Estimates for ideal, clean interfaces

- Cd(0001) on an YVO₄(100) substrate: ML-predicted r²SCAN+rVV10 (remark: this method failed a lab check: a work of adhesion's change between two substrates) work of interfacial separation per unit area 0.4 J/m^2
- Ag(001) on a corundum-structured In₂O₃(112̄0) substrate: ML-predicted r²SCAN+rVV10 (remark: this method failed a lab check: a work of adhesion's change between two substrates) work of interfacial separation per unit area 1.1 J/m^2
- BaNbO₃(100) on ZrTe₃(001): ML-predicted r²SCAN+rVV10 interface separation energy 1.4 J/m^2
- Im-3m Nb(111) on R-3m BaNiF6(11-20): ML-predicted r²SCAN+rVV10 (remark: this method failed a lab check: work of separation) interface separation energy 4.6 J/m^2
- P63/mmc Zr3Al3C5(0001) on P21/c MoO2(010): ML-predicted r²SCAN+rVV10 interface separation energy 3.1 J/m^2
- Ag₃AsS₃(112̄0) on LaP(100): ML-predicted r²SCAN+rVV10 interface separation energy 1 J/m^2
- La(001) on an InTaO₄(010) substrate: ML-predicted r²SCAN+rVV10 (remark: this method failed a lab check: a work of adhesion's change between two substrates) work of interfacial separation per unit area 2.8 J/m^2
- MgPSe₃(0001) on MgI₂(0001): ML-predicted r²SCAN+rVV10 interface separation energy 0.2 J/m^2